Estimates, from a fitted model

# ML-estimated average volume per atom [Å^3]; ML-estimated Young's modulus E [GPa]; ML-estimated Debye temperature θ_D [kelvin]
FeS2O6F2 = 13.19 46 345
P2H4IrS9 = 19.39 25 218
NaGe2As2H5PtO6 = 13.25 46 287
Li2W2O5 (No. 56) = 10.27 190 440
Ta2H15N6F7 = 8.84 35 316
YC6 (No. 221) = 10.15 240 548
F6Rb2W = 17.10 34 217
Cu(IO4)2 (No. 12) = 14.65 45 244